Estimates, from a fitted model

For each compound: ML-estimated formation enthalpy [eV/at.]; ML-estimated total thermal conductivity [W/mK]; ML-estimated Debye temperature [K]; ML-estimated melting temperature T_m [kelvin]; ML-estimated atomic volume Ω [Å³]
tetragonal CN$_3$ (#140): 0.59, 7.9, 295, 390, 12.4
Ni0.2125Li0.6375V2Se4 (C2/m): -0.89, 1.6, 260, 1265, 19.1
CsCd$_2$F$_5$: -2.58, 1.4, 244, 1171, 17.1
MgSb: -0.37, 2.9, 248, 999, 27
GdMo$_{13}$: 0.02, 41, 381, 2435, 16.3
P$_7$Sb$_6$: -0.04, 7.0, 252, 903, 24
Sr$_5$V$_4$SO$_{18}$: -2.86, 2.1, 378, 1448, 14.3
RbBeF$_3$: -3.40, 2.1, 266, 766, 16.2
cubic ZnN$_2$O$_6$ (#205): -0.64, 2.0, 288, 597, 11.9
Gd$_2$Sn$_{1.2}$Ir$_{0.8}$O$_7$: -2.64, 4.6, 402, 1941, 12.7
nickel(III) chloride: -0.82, 2.6, 244, 653, 21
NbAl$_{1.23}$Cu$_{0.77}$: -0.41, 24, 442, 1633, 15.1
RbHgCl3: -1.41, 0.8, 162, 625, 30
InCu$_6$Se$_4$: -0.28, 0.8, 218, 1204, 18.6
RbAlH$_4$: -0.29, 2.6, 235, 504, 17.6
hexagonal ZrSb (#194): -0.90, 10, 295, 1992, 24
rhombohedral Gd$_3$ScO$_6$ (#148): -3.85, 4.8, 415, 2530, 14.6
In3Sb: -0.06, 21, 143, 497, 27
Ga4Zr (I4/mmm): -0.44, 29, 351, 1132, 17.6
bromine(V) oxide: 0.03, 2.2, 222, 378, 15.9
SmSBr: -2.32, 1.3, 196, 1451, 28
CuPdO$_3$: -0.55, 8, 373, 1136, 10.6
Mn$_2$Pd$_3$: -0.38, 45, 316, 1629, 14.9
CsFeH$_2$SiO$_5$: -2.03, 2.3, 346, 1011, 13.6
Mg(AlF4)2: -3.88, 7.6, 619, 1207, 11.6
Co3(AsO4)2: -1.45, 3.6, 407, 1493, 11.9
BiS$_{0.68}$Se$_{0.32}$I: -0.39, 0.61, 133, 803, 31
Cs$_2$NaBi$_4$Br$_{15}$: -1.10, 0.26, 110, 680, 36
NaRuNO: -0.72, 12, 399, 1201, 12.0
Er$_5$Au$_3$: -0.75, 4.9, 168, 1630, 24
Ni$_3$W$_2$: -0.04, 30, 402, 1818, 12.7
ErZrPd: -0.63, 10, 205, 1478, 22